Machine-learning estimates, not calculations

trigonal HfS2(0001)/cubic Ar(110) stack / estimated r2SCAN+rVV10 / separation work 0.13 J m⁻²
CuAu-type NbIr(110)/hexagonal MnAs(10-10) stack / estimated r2SCAN+rVV10 / separation work 3.05 J m⁻²